At the ML-r2SCAN with HSE06 band edges level, interstitial H in YCuOSe in P4/nmm (in the growth that favours it most) (remark: further charges may be stable) shows a formation energy with Fermi level at valence band top (charge -1) of 3.37 eV.

At the ML-r2SCAN+rVV10 with HSE06 band edges level, the potassium vacancy in orthorhombic KAg2NbSe4 in Ama2 (defect formation energy minimized over growth conditions) (remark: further charges may be stable) shows a formation energy with Fermi level at valence band top (charge -1) of 1.31 eV.

At the ML-r2SCAN with HSE06 band edges level, a lithium interstitial in tetragonal LiMgO in I4/mmm (defect formation energy minimized over growth conditions) (remark: further charges may be stable) shows a formation energy with Fermi level at valence band top (charge -1) of 4.47 eV.

At the ML-r2SCAN with HSE06 band edges level, a silicon-for-phosphorus substitution in monoclinic ordered ZnGeAs1.5P0.5 in C2 (defect formation energy minimized over growth conditions) (remark: further charges may be stable) shows a formation energy with Fermi level at valence band top (charge -1) of 1.38 eV.